These calculated values have been blurred a little, so none is exact

Task: estimate the approximate HSE06 result for a Cl-for-S substitution in tungstenite (S2W) (No. 194) (remark: at or just beyond a band edge in HSE06).
Answer: acceptor ionization energy (0/-1) 1.51 eV

Task: estimate the approximate r2SCAN result for diffusion of N-site S via N vacancies in rock-salt NTi.
Answer: E_mig for 3D diffusion 3.61 eV

Q: What does approximate HSE06 give for interstitial N paired with interstitial N in baddeleyite-type HfO2 (remark: the host may rearrange around N_i–N_i(-4); N_i–N_i(-4) may not be converged; N_i–N_i(-6) can rearrange into a lower defect; N_i–N_i(-6) is lower with its parts further apart; the host may rearrange around N_i–N_i(-6); N_i–N_i(-6) may not be converged)?
A: The charge-state transition level (-4/-6) referenced to the VBM is 4.97 eV.

Task: estimate the approximate HSE06 result for Al on Si's site next to interstitial Na in alpha-quartz SiO2 (P3221).
Answer: E_b for Al_Si^× + Na_i^• -> (Al_Si–Na_i)^• (positive = bound) 0.28 eV

Task: estimate the approximate r2SCAN result for diffusion of Zn-site In via Zn vacancies in zinc-blende TeZn (singly negative).
Answer: E_mig for 3D diffusion 1.46 eV

Task: estimate the approximate HSE06 result for a Ga-on-Zn antisite paired with an Al-for-Zn substitution in monoclinic GaInO4Zn (No. 10) (chemically ordered alloy).
Answer: E_b for Al_Zn^• + Ga_Zn^• -> (Al_Zn–Ga_Zn)^•• (positive = bound) -0.47 eV

Q: What does approximate r2SCAN give for diffusion of Ti-site Nb via Ti vacancies in hcp Ti?
A: The migration barrier within the (0 0 1) plane is 0.71 eV.

Task: estimate the approximate HSE06 result for Te on a lattice site paired with Au on a lattice site in diamond cubic Si (No. 227).
Answer: E_b for Au_Si′ + Te_Si^• -> (Au_Si–Te_Si)^× (positive = bound) 1.79 eV

Task: estimate the approximate r2SCAN result for diffusion of O-site F via O vacancies in tetragonal O2Zr (triply positive) (remark: The guest and the vacancy have formal charges of one sign, so they may repel, and be kept together only by the definition).
Answer: migration barrier within the (0 0 1) plane 1.16 eV

Q: What does approximate HSE06 give for Re on Mo's site next to a vacancy of Mo in 2H-MoS2 (P63/mmc) (remark: the donor level of Re_Mo is probably too deep)?
A: The E_b for Re_Mo^× + V_Mo′′ -> (Re_Mo–V_Mo)′′ (positive = bound) is 0.99 eV.

Q: What does approximate r2SCAN give for interstitial Mn diffusion in corundum Al2O3 (triply positive, unpaired electrons: 2) (remark: If the spin changes on the way, to 4 unpaired electrons, the barrier in r2SCAN could be as low as 2.45 eV; In HSE06 the form with 4 unpaired electrons is 0.11 eV lower, and its own barrier is 2.27 eV)?
A: The E_mig for 3D diffusion is 4.09 eV.

Q: What does approximate HSE06 give for diffusion of O-site F via O vacancies in rutile GeO2 (singly positive)?
A: The E_mig for 3D diffusion is 3.98 eV.